Machine-learning estimates for possibly hypothetical materials.

Task: estimate the ML-r²SCAN result for Ba/Ge site exchange in BaGe6Ir4 [No. 121] (charge: 0).
Answer: ΔE for site exchange of a nearby atom pair 4.5 eV

Q: What does ML-r²SCAN give for Fe and La on each other's sites in LaFeN2 [Cc] (charge: 0)?
A: The ΔE for site exchange of a nearby atom pair is 4.5 eV.

Task: estimate the ML-r²SCAN result for In/Mo site exchange in In6MoO12 [No. 148] (charge: 0).
Answer: ΔE for site exchange of a nearby atom pair 1.1 eV

Q: What does ML-r²SCAN give for B/Rh site exchange in B4Ca2Rh5 [No. 69] (charge: 0)?
A: The ΔE for site exchange of a nearby atom pair is 2.4 eV.

Q: What does ML-r²SCAN give for Ag and Sn on each other's sites in LaAgSn [P63/mmc] (charge: 0)?
A: The ΔE for site exchange of a nearby atom pair is 1.0 eV.

Task: estimate the ML-r²SCAN result for Ba/Nb site exchange in Ba2N3Nb [No. 64] (charge: 0).
Answer: ΔE for site exchange of a nearby atom pair 4.6 eV

Task: estimate the ML-r2SCAN+rVV10 result for Mg/Y site exchange in KMg2Se4Y [No. 164] (charge: 0).
Answer: ΔE for site exchange of a nearby atom pair 0.7 eV

Task: estimate the ML-r²SCAN result for Sn/Ir site exchange in IrLa5Sn2 [No. 55] (charge: 0).
Answer: ΔE for site exchange of a nearby atom pair 1.0 eV

Task: estimate the ML-r²SCAN result for Rb/Ta site exchange in AsNb4O16Rb2Ta [No. 9] (charge: 0).
Answer: ΔE for site exchange of a nearby atom pair 4.9 eV

Q: What does ML-r²SCAN give for Bi/Pd site exchange in BiO3Pd3 [No. 12] (charge: 0)?
A: The ΔE for site exchange of a nearby atom pair is 1.8 eV.

Q: What does ML-r²SCAN give for La and Mg on each other's sites in LaMg3 [Fm-3m] (charge: 0)?
A: The ΔE for site exchange of a nearby atom pair is 1.6 eV.

Q: What does ML-r²SCAN give for Y/Ti site exchange in SnTiY [No. 186] (charge: 0)?
A: The ΔE for site exchange of a nearby atom pair is 1.5 eV.

Q: What does ML-r²SCAN give for Si and Al on each other's sites in Al3Si [Pmma] (charge: 0)?
A: The ΔE for site exchange of a nearby atom pair is 0.4 eV.

Q: What does ML-r²SCAN give for Eu/Mg site exchange in EuMgSi [No. 62] (charge: 0)?
A: The ΔE for site exchange of a nearby atom pair is 1.4 eV.

Q: What does ML-r²SCAN give for Al/Ni site exchange in Al5LaN10Ni6 [No. 8] (charge: 0)?
A: The ΔE for site exchange of a nearby atom pair is 0.3 eV.

Q: What does ML-r²SCAN give for Cd/Hg site exchange in BeCdHg2S4 [No. 121] (charge: 0)?
A: The ΔE for site exchange of a nearby atom pair is -0.1 eV.

Q: What does ML-r²SCAN give for C and Ti on each other's sites in Ti5VC3 [Cmmm] (charge: 0)?
A: The ΔE for site exchange of a nearby atom pair is 10.0 eV.

Q: What does ML-r²SCAN give for Pd/In site exchange in Ba6InPdPt [No. 21] (charge: 0)?
A: The ΔE for site exchange of a nearby atom pair is 0.3 eV.

Task: estimate the ML-r²SCAN result for Ge/Lu site exchange in GeLu2O5 [No. 15] (charge: 0).
Answer: ΔE for site exchange of a nearby atom pair 3.2 eV

Task: estimate the ML-r2SCAN+rVV10 result for Br/O site exchange in C14H12InBr5O8 [No. 41] (charge: 0).
Answer: ΔE for site exchange of a nearby atom pair 2.6 eV

Q: What does ML-r²SCAN give for P/S site exchange in MgNPS2 [No. 132] (charge: 0)?
A: The ΔE for site exchange of a nearby atom pair is 4.4 eV.

Task: estimate the ML-r²SCAN result for Cu and Ge on each other's sites in PrCuGe [P-6m2] (charge: 0).
Answer: ΔE for site exchange of a nearby atom pair 0.8 eV

Task: estimate the ML-r²SCAN result for Cd/Mg site exchange in CdMgS2 [No. 26] (charge: 0).
Answer: ΔE for site exchange of a nearby atom pair 0.0 eV

Q: What does ML-r2SCAN+U give for Ni/Ti site exchange in double perovskite La2NiO6Ti (charge: 0)?
A: The ΔE for site exchange of a nearby atom pair is 0.6 eV.

Q: What does ML-r2SCAN+U give for Bi and Cu on each other's sites in BiCuO3 [P-1] (charge: 0)?
A: The ΔE for site exchange of a nearby atom pair is 1.8 eV.

Task: estimate the ML-r²SCAN result for Co and Gd on each other's sites in Gd4Co2C [Immm] (charge: 0).
Answer: ΔE for site exchange of a nearby atom pair 3.3 eV

Task: estimate the ML-r²SCAN result for Zn and Ir on each other's sites in Mn3Zn8MoIr8 [Pmma] (charge: 0).
Answer: ΔE for site exchange of a nearby atom pair 0.1 eV

Q: What does ML-r²SCAN give for Hf and Sn on each other's sites in HfSn2O6 [Pbcn] (charge: 0)?
A: The ΔE for site exchange of a nearby atom pair is 0.1 eV.

Task: estimate the ML-r²SCAN result for Nb/Sr site exchange in CoNbS2Se2Sr [No. 14] (charge: 0).
Answer: ΔE for site exchange of a nearby atom pair 3.5 eV

Task: estimate the ML-r2SCAN+rVV10 result for Mg and Dy on each other's sites in Dy2MgSn5Se5S4 [Fd-3m] (charge: 0).
Answer: ΔE for site exchange of a nearby atom pair 0.7 eV

Q: What does ML-r²SCAN give for Sr/Si site exchange in strontium disilicide (SrSi2) [No. 63] (charge: 0)?
A: The ΔE for site exchange of a nearby atom pair is 3.5 eV.

Task: estimate the ML-r²SCAN result for Ga/Si site exchange in CGa9Mn3Si8Zr9 [No. 189] (charge: 0).
Answer: ΔE for site exchange of a nearby atom pair 0.1 eV